Q: What does ML-r2SCAN+rVV10 give for the BN(0001) (layered boron nitride type)/Ag(001) interface (remark: this method failed a lab check)?
A: The work of separation is 0.4 J/m2.

Task: estimate the ML-r2SCAN+rVV10 result for the fluorite-type BaF2(111)/Nb(110) interface (remark: this method failed a lab check).
Answer: work of separation 0.7 J/m2

Task: estimate the ML-r2SCAN+rVV10 result for Cr(110) on TaB(111) (CrB structure) (remark: this method failed a lab check).
Answer: work of separation 4.6 J/m2

Task: estimate the ML-r2SCAN+rVV10 result for the B-ended rhenium diboride-type ReB2(0001)/Zn(0001) interface (remark: this method failed a lab check).
Answer: work of separation 1.1 J/m2

Task: estimate the ML-r2SCAN+rVV10 result for the delafossite-type PtCoO2(11−20)/In(101) interface (remark: this method failed a lab check).
Answer: work of separation 2.0 J/m2

Q: What does ML-r2SCAN+rVV10 give for Nb(110) on LiNbO3(11−20) (lithium niobate structure) (remark: this method failed a lab check)?
A: The work of separation is 2.5 J/m2.

Task: estimate the ML-r2SCAN+rVV10 result for the MnP-type NiGe(210)/Pd(001) interface (remark: this method failed a lab check).
Answer: work of separation 3.4 J/m2

Task: estimate the ML-r2SCAN+rVV10 result for Ag(111) on MoB2(10−14) (rhombohedral MoB2 structure) (remark: this method failed a lab check).
Answer: work of separation 2.3 J/m2

Task: estimate the ML-r2SCAN+rVV10 result for the MnP-type PtSi(111)/Rh(001) interface (remark: this method failed a lab check).
Answer: work of separation 4.3 J/m2

Task: estimate the ML-r2SCAN+rVV10 result for the monazite-type LaPO4(001)/Cu(001) interface (remark: this method failed a lab check).
Answer: work of separation 0.8 J/m2

Task: estimate the ML-r2SCAN+rVV10 result for the molybdenum disilicide-type WSi2(110)/CoAl(110) interface (remark: this method failed a lab check).
Answer: work of separation 4.1 J/m2

Task: estimate the ML-r2SCAN+rVV10 result for the Sr-ended orthorhombic perovskite-type SrHfO3(010)/Tl(0001) interface (remark: this method failed a lab check).
Answer: work of separation 0.6 J/m2

Q: What does ML-r2SCAN+rVV10 give for the α-MoB-type WB(110)/Sb(0001) interface (remark: this method failed a lab check)?
A: The work of separation is 1.1 J/m2.

Q: What does ML-r2SCAN+rVV10 give for Ni(111) on TiB(101) (FeB structure) (remark: this method failed a lab check)?
A: The work of separation is 4.4 J/m2.

Q: What does ML-r2SCAN+rVV10 give for the β-NaFeO2-type LiGaO2(010)/CuPd(110) interface (remark: this method failed a lab check)?
A: The work of separation is 1.4 J/m2.

Q: What does ML-r2SCAN+rVV10 give for the cubic perovskite-type KTaO3(110)/Cd(0001) interface (remark: this method failed a lab check)?
A: The work of separation is 0.5 J/m2.

Task: estimate the ML-r2SCAN+rVV10 result for the ilmenite-type MgTiO3(10−14)/AgMg(110) interface (remark: this method failed a lab check).
Answer: work of separation 1.1 J/m2

Q: What does ML-r2SCAN+rVV10 give for the fluorite-type SrF2(110)/CoAl(110) interface (remark: this method failed a lab check)?
A: The work of separation is 0.5 J/m2.

Task: estimate the ML-r2SCAN+rVV10 result for the HfO2(−111) (baddeleyite type)/Ce(001) interface (remark: this method failed a lab check).
Answer: work of separation 1.8 J/m2

Q: What does ML-r2SCAN+rVV10 give for the CrB-type NbB(010)/Ru(0001) interface (remark: this method failed a lab check)?
A: The work of separation is 5.1 J/m2.

Task: estimate the ML-r2SCAN+rVV10 result for Os(0001) on TaSi2(10−11) (C40 structure) (remark: this method failed a lab check).
Answer: work of separation 4.5 J/m2

Task: estimate the ML-r2SCAN+rVV10 result for the Mo-ended A15-type Mo3Si(001)/Pb(111) interface (remark: this method failed a lab check).
Answer: work of separation 2.0 J/m2

Task: estimate the ML-r2SCAN+rVV10 result for the scheelite-type SrMoO4(112)/Bi(0001) interface (remark: this method failed a lab check).
Answer: work of separation 0.3 J/m2

Task: estimate the ML-r2SCAN+rVV10 result for the pseudobrookite-type Ta3N5(011)/AgMg(110) interface (remark: this method failed a lab check).
Answer: work of separation 1.3 J/m2

Task: estimate the ML-r2SCAN+rVV10 result for the zircon-type YVO4(100)/Cd(0001) interface (remark: this method failed a lab check).
Answer: work of separation 0.5 J/m2

Task: estimate the ML-r2SCAN+rVV10 result for In(101) on HfN(110) (rock salt structure) (remark: this method failed a lab check).
Answer: work of separation 2.3 J/m2

Task: estimate the ML-r2SCAN+rVV10 result for the rock salt-type HfC(110)/TiN(001) interface (remark: this method failed a lab check).
Answer: work of separation 2.9 J/m2

Q: What does ML-r2SCAN+rVV10 give for the anti-anatase-type Mo2N(001)/AgMg(110) interface (remark: this method failed a lab check)?
A: The work of separation is 2.3 J/m2.

Q: What does ML-r2SCAN+rVV10 give for Ga(010) on Nb-ended Nb2AlC(0001) (211 MAX structure) (remark: this method failed a lab check)?
A: The work of separation is 3.7 J/m2.

Task: estimate the ML-r2SCAN+rVV10 result for the orthorhombic perovskite-type CaTiO3(001)/Ni(001) interface (remark: this method failed a lab check).
Answer: work of separation 1.6 J/m2

Task: estimate the ML-r2SCAN+rVV10 result for Nb(110) on PtSi(111) (MnP structure) (remark: this method failed a lab check).
Answer: work of separation 4.0 J/m2

Task: estimate the ML-r2SCAN+rVV10 result for the MnP-type PtSi(011)/Pt(111) interface (remark: this method failed a lab check).
Answer: work of separation 3.6 J/m2